Machine-learning estimates, not calculations

| crystal | theory | remark | work of separation [J/m²] |
|---|---|---|---|
| VN(100) (Fm-3m)/YMg(100) (Pm-3m) stack | ML-r2SCAN+rVV10 | - | 2.21 |
| NbB(111) (Cmcm)/Ti(10-11) (P6_3/mmc) stack | ML-r2SCAN+rVV10 | - | 4.86 |
| Pnma GdScO3(001) on P-4m2 InGaP2(112) [zincblende (110)] | ML-r2SCAN+rVV10 | - | 1.55 |
| Pm-3m SrMg(111) on R-3m LiRhO2(0001) | ML-r2SCAN+rVV10 | this method failed a lab check: work of separation | 1.88 |
| Pm-3m HfRu(100) on P63/mmc Ti(0001) | ML-r2SCAN+rVV10 | - | 5.4 |
| TiB2(10-11) (P6/mmm)/InF3(10-14) (R-3c) stack | ML-r2SCAN+rVV10 | this method failed a lab check: work of separation | 1.83 |
| LaPb3(100) (Pm-3m)/Ba4As2O(001) (I4/mmm) stack | ML-r2SCAN+rVV10 | this method failed a lab check: work of separation | 1.03 |
| TmTl(110) (Pm-3m)/Ti(10-11) (P6_3/mmc) stack | ML-r2SCAN+rVV10 | - | 2.83 |
| In(101) (I4/mmm)/TiRu(110) (Pm-3m) stack | ML-r2SCAN+rVV10 | - | 2.82 |
| ZnSiO3(100) (C2/c)/CdCN2(01-12) (R-3m) stack | ML-r2SCAN+rVV10 | - | 1.07 |
| Co2MnGe(111) (Fm-3m)/AgGaSe2(101) (I-42d) stack | ML-r2SCAN+rVV10 | this method failed a lab check: work of separation | 2.05 |
| Tm(10-10) (P6_3/mmc)/PtSn(10-10) (P6_3/mmc) stack | ML-r2SCAN+rVV10 | - | 3.34 |
| Fd-3m YPt2(110) on Cmcm YSi(010) | ML-r2SCAN+rVV10 | - | 3.15 |
| NiSb(10-10) (P6_3/mmc)/ZrSi2(010) (Cmcm) stack | ML-r2SCAN+rVV10 | - | 2.11 |
| HoS(100) (Fm-3m)/Mo2C(111) (Pbcn) stack | ML-r2SCAN+rVV10 | - | 2.22 |
| CuI(100) (F-43m)/K2HgO2(001) (I4/mmm) stack | ML-r2SCAN+rVV10 | - | 0.26 |
| Im-3m K(100) on F-43m BeS(100) | ML-r2SCAN+rVV10 | this method failed a lab check: work of separation | 0.94 |
| SiC(100) (F-43m)/NaI(110) (Fm-3m) stack | ML-r2SCAN+rVV10 | - | 0.68 |
| ZrN(100) (Fm-3m)/GaP(110) (F-43m) stack | ML-r2SCAN+rVV10 | this method failed a lab check: work of separation | 1.3 |
| Cmcm NiB(111) on Cmcm ScSi(001) | ML-r2SCAN+rVV10 | - | 2.59 |
| P63/mmc Ho(0001) on Im-3m Na(111) | ML-r2SCAN+rVV10 | - | 1.17 |
| P63/mmc Zr(0001) on Fm-3m LiH(100) | ML-r2SCAN+rVV10 | this method failed a lab check: work of separation | 1.22 |
| PtTe(0001) (R-3m)/Ni3S2(10-11) (R32) stack | ML-r2SCAN+rVV10 | - | 0.82 |
| P-3m1 Ta2C(01-11) on Pn-3m Cu2O(110) | ML-r2SCAN+rVV10 | this method failed a lab check: work of separation | 2.93 |
| Fd-3m LiZn(110) on R-3m PdCoO2(01-12) | ML-r2SCAN+rVV10 | - | 2.71 |
| Ni2Si(100) (Pnma)/SrSn(111) (Cmcm) stack | ML-r2SCAN+rVV10 | - | 2.14 |
| InGaN2(010) (Pmc2_1) [wurtzite (10-10)]/LiF(100) (Fm-3m) stack | ML-r2SCAN+rVV10 | - | 0.74 |
| Ti3InN(100) (Pm-3m)/PtSb(10-10) (P6_3/mmc) stack | ML-r2SCAN+rVV10 | - | 2.15 |
| Ni(100) (Fm-3m)/BaCl2(100) (Pnma) stack | ML-r2SCAN+rVV10 | this method failed a lab check: work of separation | 0.78 |
| W(110) (Im-3m)/Sr4P2O(110) (I4/mmm) stack | ML-r2SCAN+rVV10 | this method failed a lab check: work of separation | 0.82 |
| Be(0001) (P6_3/mmc)/GeTe(11-20) (R3m) stack | ML-r2SCAN+rVV10 | this method failed a lab check: work of separation | 0.83 |
| Ti3Al(0001) (P6_3/mmc)/ScB2(0001) (P6/mmm) stack | ML-r2SCAN+rVV10 | - | 6.42 |